Estimates for ideal, clean interfaces

ML-predicted r2SCAN+rVV10 run on AlTi4N3(0001)/Ru(10-10) junction finished: interface separation energy = 6.2 J m-2
ML-predicted r2SCAN+rVV10 run on Rb2CaH4(001)/InGaSb2(100) [zincblende (110)] junction finished: interface separation energy = 0.3 J m-2
ML-predicted r2SCAN+rVV10 run on I41/a SrWO4(001) on F-43m ZnSe(100) finished: interface separation energy = 0.8 J m-2
ML-predicted r2SCAN+rVV10 run on YB2(11-20)/NbRu(111) junction finished: interface separation energy = 3.9 J m-2
ML-predicted r2SCAN+rVV10 run on RuAl2(001)/Pr2O2Te(103) junction finished: interface separation energy = 1.2 J m-2
ML-predicted r2SCAN+rVV10 run on LiCl(100)/InGaP2(001) [zincblende (100)] junction finished: interface separation energy = 0.3 J m-2
ML-predicted r2SCAN+rVV10 run on Ce(001)/YAlO3(010) (remark: this method failed a lab check: a work of adhesion's change between two substrates) finished: work of interfacial separation per unit area = 2.9 J m-2
ML-predicted r2SCAN+rVV10 run on RuB2(001)/Mn2Au(001) junction finished: interface separation energy = 3.9 J m-2
ML-predicted r2SCAN+rVV10 run on Sr3SnO(110)/LiOH(001) junction (remark: this method failed a lab check: work of separation) finished: interface separation energy = 0.6 J m-2
ML-predicted r2SCAN+rVV10 run on Ru5Si3(010)/Si3Ge(112) [diamond structure (110)] junction (remark: this method failed a lab check: work of separation) finished: interface separation energy = 4.4 J m-2
ML-predicted r2SCAN+rVV10 run on RuS2(100)/Si3Ge(110) [diamond structure (100)] junction finished: interface separation energy = 2 J m-2
ML-predicted r2SCAN+rVV10 run on NbGa3(001)/Ta3AlC2(0001) junction finished: interface separation energy = 4.6 J m-2
ML-predicted r2SCAN+rVV10 run on InBi(001)/NaHF2(01-12) junction (remark: this method failed a lab check: work of separation) finished: interface separation energy = 0.2 J m-2
ML-predicted r2SCAN+rVV10 run on BaAgSb(0001)/RuGa2(010) junction finished: interface separation energy = 1.1 J m-2
ML-predicted r2SCAN+rVV10 run on Ta2B(001)/InGaO3(11-20) junction (remark: this method failed a lab check: work of separation) finished: interface separation energy = 3.3 J m-2
ML-predicted r2SCAN+rVV10 run on FeAl3Si2(110)/RuGa2(001) junction (remark: this method failed a lab check: work of separation) finished: interface separation energy = 2.8 J m-2
ML-predicted r2SCAN+rVV10 run on VB(001)/NdGa2(10-11) junction finished: interface separation energy = 3.5 J m-2
ML-predicted r2SCAN+rVV10 run on P63/mmc Ho(10-10) on I4/mmm Pt2Si(100) finished: interface separation energy = 4 J m-2
ML-predicted r2SCAN+rVV10 run on W2C(010)/Au(110) junction finished: interface separation energy = 3.2 J m-2
ML-predicted r2SCAN+rVV10 run on Ti5Si3(0001)/AgCu2PS4(010) junction (remark: this method failed a lab check: work of separation) finished: interface separation energy = 2.7 J m-2
ML-predicted r2SCAN+rVV10 run on Pd3S(001)/Nb3Pt(110) junction finished: interface separation energy = 4.3 J m-2
ML-predicted r2SCAN+rVV10 run on Cs(111)/ZnTe(111)B junction (remark: this method failed a lab check: work of separation) finished: interface separation energy = 0.9 J m-2
ML-predicted r2SCAN+rVV10 run on Be(0001)/Si2N2O(010) (remark: this method failed its lab check) finished: work of interfacial separation per unit area = 1.9 J m-2
ML-predicted r2SCAN+rVV10 run on RbCaF3(110)/CaO2(001) junction finished: interface separation energy = 0.5 J m-2
ML-predicted r2SCAN+rVV10 run on Ga2AsP(001) [zincblende (100)]/KMgH3(100) junction finished: interface separation energy = 0.9 J m-2
ML-predicted r2SCAN+rVV10 run on FeNi3(111)/Hf3AlN(010) junction finished: interface separation energy = 4.5 J m-2
ML-predicted r2SCAN+rVV10 run on LiZn(110)/rhombohedral Ga2O3(0001) junction (remark: this method failed a lab check: work of separation) finished: interface separation energy = 2 J m-2
ML-predicted r2SCAN+rVV10 run on TmAu(111)/NdSe(100) junction finished: interface separation energy = 1.5 J m-2
ML-predicted r2SCAN+rVV10 run on Ni3P(100)/PrMg(100) junction finished: interface separation energy = 3.4 J m-2
ML-predicted r2SCAN+rVV10 run on WN(0001)/SrMg2Sb2(0001) junction (remark: this method failed a lab check: work of separation) finished: interface separation energy = 2.3 J m-2
ML-predicted r2SCAN+rVV10 run on MgCu2(110)/trigonal SiO2(01-11) junction (remark: this method failed a lab check: work of separation) finished: interface separation energy = 2.1 J m-2
ML-predicted r2SCAN+rVV10 run on R-3m LiCoO2(0001) on I4/mmm Ca4Sb2O(001) finished: interface separation energy = 1.1 J m-2